Machine-learning estimates, not calculations

{"formula": "Pm-3m CoAl(111) on Pnma NiGe(001)", "xc": "ML-estimated r²SCAN+rVV10", "separation work [J m-2]": 3.8}
{"formula": "orthorhombic SrCaGe (001)/cubic Rb2S (111) interface", "xc": "ML-estimated r²SCAN+rVV10", "separation work [J m-2]": 0.4}